Compound  Space group  Method  Result
Na2MnSiSe4  I-4  ML-r2SCAN+rVV10  density of states effective mass of holes 5 m0
CoPt2Ga4  Cmmm, No. 65  ML-r²SCAN  r.m.s. Fermi speed 6.6 ×10⁵ m/s
Nb2Ti3Ga  R-3m, No. 166  ML-r²SCAN  (ρλ)_max (worst transport axis) 18 ×10⁻¹⁶ Ω m²
La6As3Nb2S  C2/m  ML-r2SCAN+rVV10  reflectivity (650 nm) 40 %
ScCrTeO6  P-31c, No. 163  ML-r2SCAN+U  energy offset of the next same-spin conduction band 0.0 eV
Pa-3 CuS2(100) on Pnnm In4Se3(010)  -  ML-r2SCAN+rVV10  potential step due to the interface dipole 0.4 eV
HfZr2Cu4Si4  Immm, No. 71  ML-r²SCAN  reflectivity (450 nm) 51 %
Ba(SH)I  P6_3mc, No. 186  ML-r2SCAN+rVV10  spin-orbit-corrected cohesive energy E_coh 3.7 eV/atom
cubic Mg2Ge(111)/cubic AgSbF6(110) interface  -  ML-r2SCAN+rVV10  potential step due to the interface dipole -2.9 eV
YPSe  Pnma, No. 62  ML-r2SCAN shifted to the HSE06 gap  ideal solar cell efficiency for a 0.5 μm thick absorber with direct absorption only 16 %
SrNiGaGe2  Ibam, No. 72  ML-r²SCAN  Debye velocity 2.9 km/s
La2MgPtO6  P21/c  ML-r²SCAN  ZPVE 61 meV atom⁻¹